Estimates from a network trained on simulations for known or invented materials (not simulated directly):

crystal	symmetry	system	method	remark	result
Cu<sub>3</sub>Rh<sub>3</sub>S<sub>8</sub>	R-3m	-	ML-r2SCAN+D4	-	shear modulus 32 GPa
largely disordered Ni<sub>3</sub>Zr/a-ZrO<sub>2</sub> stack	-	-	ML-r2SCAN	a learned potential made the glass; this method failed a lab check	effective work function 3.8 eV
Sr<sub>3</sub>TaP<sub>4</sub>Pt<sub>3</sub>	Immm	-	ML-PBEsol+SOC	-	resistivity at 300 K 79 μΩ cm
TiRhGe	Pnma	-	ML-r2SCAN	-	plasma frequency 2.6 eV
CoPd	P4/mmm	Co and Pd on each other's sites, charge: 0	ML-r2SCAN	-	energy to exchange two nearby atoms 0.3 eV
Ta3Ti6Bi2PtN3	P4mm	-	ML-r2SCAN	-	bulk modulus 116 GPa
Rb<sub>2</sub>PbCr<sub>2</sub>O<sub>8</sub> (01-15) surface	R-3m	-	ML-r2SCAN	-	surface energy 0.3 J/m2
Zr<sub>2</sub>ReB<sub>2</sub>	P4/mbm	-	ML-r2SCAN, from the Fermi surface	-	mean plasma frequency 4.0 eV